Estimates from a network trained on simulations for real and hypothetical materials (not first-principles results).

Calculations on amorphous Ga0.18Si0.13Te0.06Se0.63 with ML-r2SCAN+D3 (remark: a learned potential made the glass) yield a formation energy of -0.39 eV/atom.
With ML-r2SCAN meta-GGA, we obtain for amorphous Ti54Si46 oxide (remark: a learned potential made the glass) a formation energy of -2.94 eV/atom.
Calculations on amorphous As–Se (30 at.% As and 70 at.% Se) with ML-r2SCAN+D3 (remark: a learned potential made the glass) yield a formation energy of 0.01 eV/atom.
Calculations on amorphous Si88Mg12 oxynitride with 27% N with ML-r2SCAN meta-GGA (remark: a learned potential made the glass) yield a formation energy of -2.32 eV/atom.